These calculated values have been blurred a little, so none is exact

approximate HSE06 run on monoclinic HfO2 [P21/c], hafnium vacancy beside silicon at a hafnium site (remark: Si_Hf–v_Hf(-4) may not be converged; Si_Hf–v_Hf can rearrange into a lower defect) finished: ε(-3/-4) measured down from the conduction band edge = 3.89 eV